Estimates for ideal, clean interfaces

According to ML-estimated r2SCAN+rVV10, Pnma Cr3C(011) on Fm-3m LiBr(110) (remark: this method failed a lab check: work of separation) has a work of separation per unit area of 1.12 J m-2.
According to ML-estimated r2SCAN+rVV10, Pm-3m TmIn3(111) on Cmcm TaB(010) has a work of separation per unit area of 3.54 J m-2.
At the ML-estimated r2SCAN+rVV10 level, R-3c Ni3C(10-14) on Fm-3m TbTe(100) shows a work of separation per unit area of 2.44 J m-2.
According to ML-estimated r2SCAN+rVV10, C49 ZrSi2(010)/cubic SrN2O6(100) (remark: this method failed a lab check: work of separation) has a work of separation per unit area of 2.94 J m-2.
At the ML-estimated r2SCAN+rVV10 level, Zr(0001) on top of TiSi-terminated Ti5Si3(10−11) (remark: this method has passed no lab check, and failed one on pairs that react) shows an interface separation energy of 3.52 J m-2.
According to ML-estimated r2SCAN+rVV10, hexagonal Hf5Si3(10-10)/orthorhombic Ir2Si(010) has a work of separation per unit area of 5.28 J m-2.
According to ML-estimated r2SCAN+rVV10, trigonal La2O2S(0001)/tetragonal BaHI(001) has a work of separation per unit area of 0.21 J m-2.
At the ML-estimated r2SCAN+rVV10 level, Im-3m W(100) on Pmmn Ag3Sn(001) shows a work of separation per unit area of 3.39 J m-2.
At the ML-estimated r2SCAN+rVV10 level, P6/mmm ScB2(11-20) on Pm-3m PdCu3(110) shows a work of separation per unit area of 3.87 J m-2.
At the ML-estimated r2SCAN+rVV10 level, rutile-type IrO2(101)/hexagonal Cd(10-10) shows a work of separation per unit area of 1.91 J m-2.
At the ML-estimated r2SCAN+rVV10 level, cubic TaN(100)/α-Ga(100) shows a work of separation per unit area of 1.64 J m-2.
At the ML-estimated r2SCAN+rVV10 level, face-centered cubic Au(111)/trigonal GeO2(10-11) (remark: this method failed a lab check: work of separation) shows a work of separation per unit area of 1.19 J m-2.
At the ML-estimated r2SCAN+rVV10 level, P4/mbm Hf3Ge2(100) on Pnma CuSbS2(100) (remark: this method failed a lab check: work of separation) shows a work of separation per unit area of 2.92 J m-2.
At the ML-estimated r2SCAN+rVV10 level, Pt(001) on Al-ended Ti3AlC2(0001) (312 MAX structure) (remark: this method has passed no lab check, and failed one on pairs that react) shows an interface separation energy of 5.58 J m-2.
According to ML-estimated r2SCAN+rVV10, Im-3m Li(110) on C2/m Ti8Se3(20-1) has a work of separation per unit area of 1.82 J m-2.
At the ML-estimated r2SCAN+rVV10 level, hexagonal Hf(0001)/hexagonal SrAg5(0001) shows a work of separation per unit area of 3.03 J m-2.